None of the values below was calculated or measured; each is a machine-learned estimate of what the named method would yield. Some random noise has been added.

Applied to P occupying one Si site at the Pt2Ge (Fe2P type)/Si(001) interface (remark: an idealized interface), ML-predicted r2SCAN gives the best-site segregation energy as -0.7 eV.
The short answer is that the ML-predicted r2SCAN work of separation (relaxed, with the impurity staying on whichever surface gives the lower energy) for the interface between Ag(111) and ε-TaN-type TaN(10-11) containing 1.4e15 atoms/cm² of B (remark: not checked against measurements) is about 0.8 J/m2.
This section concerns Ni at an interstitial site adjacent to Sn substituting for Ge in SiGe, ordered as zinc blende (the real alloy is random), whose complex binding energy (sum of the two neutral formation energies minus that of the neutral pair) in ML-predicted HSE06 is about 0.1 eV.
Density functional theory with ML-predicted HSE06 puts the neutral-pair binding energy for the nearest-neighbour pair of a vacant O site and the Ti monovacancy in TiO2 (I41/amd) at 4.7 eV.
The ML-predicted HSE06 result for the interstitial detachment energy (cost of moving the added interstitial far from the cluster, all species neutral) of an interstitial Ta atom trapped by the dopant-decorated vacancy In2V in Si (Fd-3m) is 1.8 eV.
If you need the defect binding energy (pair and separate parts all uncharged, positive means bound) for the Pt interstitial captured by the Si monovacancy in SiGe, ordered as zinc blende (the real alloy is random), ML-predicted HSE06 gives 3.62 eV.
In ML-predicted r2SCAN, the segregation energy per dopant atom associated with the amorphous Zr0.8Sc0.2O1.9/Ge(001) heterointerface hosting F at an interstitial site (remark: an idealized interface; a learned potential made the glass) is -1.3 eV.
